Cu₂O₁₁Ta₄ (Cc); ML-r²SCAN; shear modulus μ 58 GPa
Ga₂MgTi (Pmmn); ML-r²SCAN; ωp 3.77 eV
AlNi₂Zn (I4/mmm); ML-r2SCAN+rVV10; estimated bandgap energy 0.00 eV
Bi4OsO3F6 (C2/c); ML-r2SCAN+rVV10 (remark: without LO-TO splitting); top zone-centre optical mode 612 1/cm
crystalline NbZrC₂/a-HfO₂; ML-r²SCAN (remark: a learned potential made the glass; this method failed a lab check); effective work function 4.05 eV
(205)-oriented CsSSiTe₂Tl surface (C2/m), from the bulk band edges; ML-r2SCAN+rVV10; ionisation energy 4.65 eV
AgBr₅Ge₂ (C2/c); ML-HSE06; electronic contribution to the dielectric constant 5.35
BiNbO₆Ti (P2₁/c); ML-r²SCAN; shear modulus μ 64 GPa
Li2Ca2CeO5 (C2/m); ML-r²SCAN; effective mass of electrons 34 m₀
C₁₃H₁₄O₂S₂ (P1̄); ML-r2SCAN+rVV10; hole effective mass mh* 7.1 m₀
a-Te-Se-Ge-Ag (27 at.% Se, 16 at.% Ge and 15 at.% Ag, balance Te); ML-r2SCAN+rVV10 (remark: a learned potential made the glass); formation energy per atom -0.01 eV/atom
As₈GeMg₄Si₃ (C2); ML-r2SCAN, quasi-harmonic to first order; direction-averaged linear expansion coefficient αL(300 K) computed with the r2SCAN functional 5.2 ×10⁻⁶ K⁻¹
TaB on ZnSe(110); ML-r²SCAN; interfacial energy 1.95 J/m^2
Sc₃RuC₄/GaN(101̄0) interface; ML-r2SCAN with HSE06 band edges (remark: this method failed a lab check); Ec − EF at the interface 1.05 eV
(112)-oriented AuBa₅Bi₂O surface (P4/mmm); ML-r²SCAN; surface formation energy 0.46 J/m^2
Sb(0001)–SnSe monolayer interface; ML-r2SCAN+rVV10; unrelaxed work of separation W_sep 0.37 J/m^2
CoSn₂/Ge(100) interface; ML-r²SCAN; interfacial energy 0.68 J/m^2
(011)-oriented Ge₃Mo₄ surface (Imm2); ML-r²SCAN; r2SCAN Ead(OH) -1.16 eV
Au₃CrRb₆S₁₂Sb₂ (Amm2); ML-r2SCAN+rVV10; E_f -0.84 eV/atom
AlGa₂Ru₅ (P4/mmm); ML-PBEsol; E_f -0.25 eV/atom
Cs2Ca5Ni6Ge9 (P-4m2); ML-r2SCAN, quasi-harmonic to first order; direction-averaged linear expansion coefficient αL(300 K) computed with the r2SCAN functional 17.6 ×10⁻⁶ K⁻¹
Al2Ga3Ge2 (C2/m); ML-r²SCAN; E_f 0.10 eV/atom
BaLi2SnS4 (I222), (010) surface; ML-r2SCAN+rVV10; ionisation energy 6.44 eV
bilayer of GaNH₃Cl₃; ML-r2SCAN+rVV10 (remark: this method failed a lab check); separation energy per unit area 0.252 J/m^2
largely disordered Zr3Tc on amorphous HfO2; ML-r²SCAN (remark: a learned potential made the glass); unrelaxed work of separation 3.82 J/m^2
Ca6Fe2NiPt9 (Cmmm); ML-r²SCAN; bulk modulus B0 111 GPa
(130)-oriented Au₃Pt₂Sr surface (Cmcm); ML-r2SCAN+rVV10; surface formation energy 1.31 J/m^2
CdGe₁₆O₃₂ (P2/m); ML-r²SCAN; effective mass of electrons 0.39 m₀
monolayer TiS3 on AuIn2(111); ML-r2SCAN+rVV10 with HSE06 band edges (remark: this method failed a lab check); Ec − EF at the interface 0.17 eV
amorphous aluminum hafnium silicon oxide (Al₀.₄₅Hf₀.₄₃Si₀.₁₂O₁.₇₇₅); ML-r²SCAN (remark: a learned potential made the glass); static dielectric constant 12.2
(112̄0)-oriented Li₇Pb₂ surface (P3̄m1); ML-r²SCAN; surface formation energy 0.59 J/m^2
TiS/6H-SiC(0001) interface; ML-r2SCAN with HSE06 band edges (remark: this method failed a lab check); Ec − EF at the interface 0.36 eV